orthorhombic arsenic, dilute Hf dopant
functional: ML-r2SCAN+rVV10
enthalpy of solution from the pure element: -0.5 eV

Mo (Im-3m), dilute Pd solute
functional: ML-DFT (r2SCAN)
enthalpy of solution from the pure element: 1.0 eV